# Learned estimates of DFT results

- tetragonal Ca3TaPd12 (P4/mmm): ML-r²SCAN plasma energy ħω_p 3.5 eV
- In0.0625Al0.9375P/aluminum arsenide interface on GaSb(001): ML-HSE06 + spin-orbit coupling (remark: this method failed a lab check) conduction band offset Ec(second layer) − Ec(first layer) 0.2 eV
- In0.6875Al0.3125As0.5625P0.4375/Zn0.5Cd0.5Se interface on Zn0.125Cd0.875Se(001): ML-HSE06 + spin-orbit coupling (remark: this method failed a lab check) valence band offset Ev(first layer) − Ev(second layer) 0.5 eV
- 1L-Sb2Te3/molybdenum(110) interface: ML-r2SCAN+rVV10 with HSE06 band edges (remark: this method failed a lab check) electron injection barrier -0.3 eV